# Neural-network predictions for possibly hypothetical materials

monoclinic strontium potassium fluoride (SrKF$_4$) (No. 12) | ML-r2SCAN meta-GGA | electron DOS effective mass 14 m_0
monoclinic barium pentafluoroaluminate (No. 4) | ML-r2SCAN meta-GGA | electron DOS effective mass 0.5 m_0
monoclinic Ba$_2$Ca$_7$Ce$_4$Hf$_2$Bi$_2$As$_{12}$ (No. 4) | ML-r²SCAN+rVV10 | electron DOS effective mass 3 m_0
hexagonal calcium magnesium aluminum oxide (CaMg$_2$Al$_{14}$O$_{24}$) (No. 194) | ML-r2SCAN meta-GGA | electron DOS effective mass 0.5 m_0